# Values estimated by a neural network (not calculations)

Calculations on ZrSeS<sub>4</sub> (P2/m) with ML-r2SCAN+rVV10 yield a second-order elastic constant C<sub>44</sub> of 12.8 GPa.
With ML-r²SCAN, we obtain for LaY<sub>2</sub>V<sub>3</sub>Co<sub>9</sub> (Pmmn) a second-order elastic constant C<sub>44</sub> of 38.9 GPa.
Calculations on Mg4Sc10Ta4OsRu (P4/mmm) with ML-r²SCAN yield a second-order elastic constant C<sub>44</sub> of 53.4 GPa.
With ML-r²SCAN, we obtain for Ag<sub>3</sub>CoF<sub>7</sub> (Cm) a second-order elastic constant C<sub>44</sub> of 13.8 GPa.
With ML-r²SCAN, we obtain for Ba<sub>2</sub>Pt<sub>3</sub>AlSi<sub>4</sub> (P-4m2) a second-order elastic constant C<sub>44</sub> of 61.3 GPa.
With ML-r²SCAN, we obtain for Ce9Tl5Zn3 (P63/mmc) a second-order elastic constant C<sub>44</sub> of 28.0 GPa.
Calculations on LuGa<sub>2</sub>AlO<sub>6</sub> (C2/c) with ML-r²SCAN yield a second-order elastic constant C<sub>44</sub> of 93.2 GPa.
With ML-r²SCAN, we obtain for YAg<sub>2</sub>Zn<sub>3</sub> (R3m) a second-order elastic constant C<sub>44</sub> of 35.6 GPa.
With ML-r²SCAN, we obtain for LaCa<sub>6</sub>Sn<sub>3</sub>N<sub>2</sub> (P4mm) a second-order elastic constant C<sub>44</sub> of 28.9 GPa.
Calculations on Rb<sub>2</sub>BaMnV<sub>2</sub>O<sub>8</sub> (P-3m1) with ML-r2SCAN+U yield a second-order elastic constant C<sub>44</sub> of 31.6 GPa.
With ML-r²SCAN, we obtain for Ho2Ir2Mg3Ga (Cm) a second-order elastic constant C<sub>44</sub> of 48.3 GPa.
Calculations on Cr<sub>4</sub>CoSi (P4/mcc) with ML-r²SCAN yield a second-order elastic constant C<sub>44</sub> of 128.0 GPa.
With ML-r²SCAN, we obtain for LuScAg<sub>2</sub>Sn<sub>2</sub> (R-3m) a second-order elastic constant C<sub>44</sub> of 43.7 GPa.
With ML-r²SCAN, we obtain for ZrTi<sub>4</sub>S<sub>8</sub> (R-3m) a second-order elastic constant C<sub>44</sub> of 56.3 GPa.
With ML-r²SCAN, we obtain for YScPt<sub>4</sub>Ga<sub>2</sub> (P-6m2) a second-order elastic constant C<sub>44</sub> of 47.0 GPa.
With ML-r2SCAN+rVV10, we obtain for Ce<sub>8</sub>Co<sub>3</sub>Ni<sub>3</sub>Te<sub>12</sub> (P-4m2) a second-order elastic constant C<sub>44</sub> of 27.5 GPa.
Calculations on PbLaCo2O6 (P4/mmm) with ML-r2SCAN+U yield a second-order elastic constant C<sub>44</sub> of 80.0 GPa.
Calculations on C<sub>16</sub>H<sub>24</sub>Br<sub>4</sub>CuN<sub>2</sub> (C2) with ML-r2SCAN+rVV10 yield a second-order elastic constant C<sub>44</sub> of 6.0 GPa.
With ML-r²SCAN, we obtain for Hf<sub>2</sub>Ta<sub>2</sub>CoBi<sub>2</sub>Au (P4/mmm) a second-order elastic constant C<sub>44</sub> of 16.3 GPa.
Calculations on Ni<sub>4</sub>SnSe<sub>8</sub> (F-43m) with ML-r²SCAN yield a second-order elastic constant C<sub>44</sub> of 25.5 GPa.
Calculations on V7S12 (P-1) with ML-r²SCAN yield a second-order elastic constant C<sub>44</sub> of 43.9 GPa.
Calculations on Y<sub>2</sub>Ag<sub>2</sub>Ca (P4/mbm) with ML-r²SCAN yield a second-order elastic constant C<sub>44</sub> of 17.3 GPa.
With ML-r²SCAN, we obtain for Nd<sub>5</sub>GaGe<sub>2</sub>O<sub>13</sub> (P2<sub>1</sub>/m) a second-order elastic constant C<sub>44</sub> of 53.9 GPa.
Calculations on Co<sub>2</sub>GaC (Fm-3m) with ML-r²SCAN yield a second-order elastic constant C<sub>44</sub> of 81.7 GPa.
With ML-r²SCAN, we obtain for MgRh<sub>2</sub>Ir (Imm2) a second-order elastic constant C<sub>44</sub> of 101.4 GPa.
With ML-r²SCAN, we obtain for Ta2TiTe10Pd2 (P21/m) a second-order elastic constant C<sub>44</sub> of 18.7 GPa.
Calculations on Nd<sub>2</sub>Rh<sub>3</sub>AuSi<sub>4</sub> (P3m1) with ML-r²SCAN yield a second-order elastic constant C<sub>44</sub> of 59.9 GPa.
Calculations on orthorhombic potassium manganese oxide KMnO4 (Cmcm, #63) with ML-r²SCAN yield a second-order elastic constant C<sub>44</sub> of 8.9 GPa.
Calculations on CsMnVO<sub>4</sub> (P6<sub>3</sub>) with ML-r2SCAN+U yield a second-order elastic constant C<sub>44</sub> of 12.6 GPa.
Calculations on La<sub>3</sub>ScSn<sub>2</sub>C (Immm) with ML-r²SCAN yield a second-order elastic constant C<sub>44</sub> of 27.5 GPa.
With ML-r²SCAN, we obtain for RhZnAg (I4mm) a second-order elastic constant C<sub>44</sub> of 86.4 GPa.
Calculations on perovskite SmCrO<sub>3</sub> with ML-r²SCAN yield a second-order elastic constant C<sub>44</sub> of 111.8 GPa.